monoclinic BaMnSe2 (space group No. 14)
functional: ML-r2SCAN+rVV10
hole eff. mass: 2.35 m_e

tetragonal Ba3Pb2O7 (space group No. 139), (112)-oriented surface, from the bulk band edges
functional: ML-HSE
ionisation energy: 5.47 eV